Values estimated by a neural network for materials that may not exist (not calculations):

With ML-r2SCAN+rVV10 with HSE06 band edges, we obtain for ML TiS₃/Co (0001) (remark: this method failed a lab check) an electron barrier of 0.12 eV.

Calculations on ML SnS/1T-TaS₂ with ML-r2SCAN+rVV10 with HSE06 band edges (remark: this method failed a lab check) yield an electron barrier of 1.80 eV.

With ML-r2SCAN+rVV10 with HSE06 band edges, we obtain for ML ZrSe₂/PdBi₂ (remark: this method failed a lab check) an electron barrier of 0.22 eV.

With ML-r2SCAN+rVV10 with HSE06 band edges, we obtain for ML PtSe₂/Al (100) (remark: this method failed a lab check) an electron barrier of 0.94 eV.

With ML-r2SCAN+rVV10 with HSE06 band edges, we obtain for ML BiOI/Ti₂CCl₂ (remark: this method failed a lab check) an electron barrier of -0.04 eV.

With ML-r2SCAN+rVV10 with HSE06 band edges, we obtain for monolayer MoTe2 on In(001) (remark: this method failed a lab check) an electron barrier of 0.46 eV.

With ML-r2SCAN+rVV10 with HSE06 band edges, we obtain for ML arsenene/VTe₂ (remark: this method failed a lab check) an electron barrier of 1.19 eV.

With ML-r2SCAN+rVV10 with HSE06 band edges, we obtain for monolayer WSSe (Se side down) on Ir(110) (remark: this method failed a lab check) an electron barrier of 1.05 eV.

With ML-r2SCAN+rVV10 with HSE06 band edges, we obtain for ML ZrNCl/ZrSiTe (remark: this method failed a lab check) an electron barrier of 0.34 eV.

With ML-r2SCAN+rVV10 with HSE06 band edges, we obtain for monolayer MoSSe (S side down) on Td-MoTe2 (remark: this method failed a lab check) an electron barrier of 0.42 eV.

Calculations on monolayer α-In2Se3 (tetrahedral In down) on WSi2(110) with ML-r2SCAN+rVV10 with HSE06 band edges (remark: this method failed a lab check) yield an electron barrier of 0.15 eV.

With ML-r2SCAN+rVV10 with HSE06 band edges, we obtain for monolayer WSSe (S side down) on Rh(111) (remark: this method failed a lab check) an electron barrier of 0.80 eV.

Calculations on ML GaSe/Cd (0001) with ML-r2SCAN+rVV10 with HSE06 band edges (remark: this method failed a lab check) yield an electron barrier of 0.51 eV.

Calculations on monolayer BiOBr on Pd(100) with ML-r2SCAN+rVV10 with HSE06 band edges (remark: this method failed a lab check) yield an electron barrier of -0.23 eV.

Calculations on ML GeSe/Au (110) with ML-r2SCAN+rVV10 with HSE06 band edges (remark: this method failed a lab check) yield an electron barrier of 0.95 eV.

Calculations on ML ZrNCl/Zn (0001) with ML-r2SCAN+rVV10 with HSE06 band edges (remark: this method failed a lab check) yield an electron barrier of 0.20 eV.

Calculations on monolayer MoSe2 on CuZn(110) with ML-r2SCAN+rVV10 with HSE06 band edges (remark: this method failed a lab check) yield an electron barrier of 0.58 eV.

With ML-r2SCAN+rVV10 with HSE06 band edges, we obtain for ML BiOBr/Cd (101̄0) (remark: this method failed a lab check) an electron barrier of -0.39 eV.

Calculations on ML MoTe₂/Pt (100) with ML-r2SCAN+rVV10 with HSE06 band edges (remark: this method failed a lab check) yield an electron barrier of 0.82 eV.

Calculations on monolayer ZrSe3 on Ga(010) with ML-r2SCAN+rVV10 with HSE06 band edges (remark: this method failed a lab check) yield an electron barrier of 0.27 eV.

With ML-r2SCAN+rVV10 with HSE06 band edges, we obtain for monolayer TiS3 on PtTe2 (remark: this method failed a lab check) an electron barrier of 0.27 eV.

Calculations on ML SnSe/1T-TaS₂ with ML-r2SCAN+rVV10 with HSE06 band edges (remark: this method failed a lab check) yield an electron barrier of 1.49 eV.

With ML-r2SCAN+rVV10 with HSE06 band edges, we obtain for ML MoSe₂/ZrSiSe (remark: this method failed a lab check) an electron barrier of 1.19 eV.

Calculations on ML BiOBr/Ti (112̄0) with ML-r2SCAN+rVV10 with HSE06 band edges (remark: this method failed a lab check) yield an electron barrier of -0.65 eV.

With ML-r2SCAN+rVV10 with HSE06 band edges, we obtain for monolayer BiOI on Cd(0001) (remark: this method failed a lab check) an electron barrier of -0.49 eV.

With ML-r2SCAN+rVV10 with HSE06 band edges, we obtain for ML arsenene/Ir (111) (remark: this method failed a lab check) an electron barrier of 0.90 eV.

With ML-r2SCAN+rVV10 with HSE06 band edges, we obtain for monolayer WSSe (Se side down) on HfSiS (remark: this method failed a lab check) an electron barrier of 1.48 eV.

With ML-r2SCAN+rVV10 with HSE06 band edges, we obtain for monolayer BiOCl on TiSe2 (remark: this method failed a lab check) an electron barrier of 0.79 eV.

With ML-r2SCAN+rVV10 with HSE06 band edges, we obtain for monolayer WSi2N4 on Pd(100) (remark: this method failed a lab check) an electron barrier of 1.08 eV.

With ML-r2SCAN+rVV10 with HSE06 band edges, we obtain for ML GaTe/Y (0001) (remark: this method failed a lab check) an electron barrier of 1.00 eV.

With ML-r2SCAN+rVV10 with HSE06 band edges, we obtain for ML α-In₂Se₃ (octahedral In down)/Mg (101̄0) (remark: this method failed a lab check) an electron barrier of -0.40 eV.

With ML-r2SCAN+rVV10 with HSE06 band edges, we obtain for ML WS₂/IrO₂ (110) (remark: this method failed a lab check) an electron barrier of 1.56 eV.